Calculated results with some random noise added

| Compound | Symmetry | System | Method | Remark | Binding energy (positive if they attract) (F_O(+1) + S_O(+6) → F_O–S_O(+7)) [eV] |
|---|---|---|---|---|---|
| monoclinic HfO2 | P21/c | F on O's site next to S on O's site | approximate HSE06 | F_O–S_O(+7) is lower with its parts further apart; F_O–S_O(+7) may not be converged; the host may rearrange around S_O(+6); S_O(+6) may not be converged; a level of F_O–S_O may be missing | -1.53 |